- amorphous TiO2-doped Al2O3 (24.6 mol% TiO2): ML-r2SCAN with HSE06's shift (remark: a learned potential made the glass; this method failed a lab check) estimated Tauc bandgap Eg 4.3 eV
- GaHI4 in P-1, fluorine incorporated on the iodine sublattice (F_I), in the growth limit that most favours this defect: ML-r2SCAN+rVV10 with HSE06 band edges (remark: further charges may be stable) defect formation energy at mid-gap 1.0 eV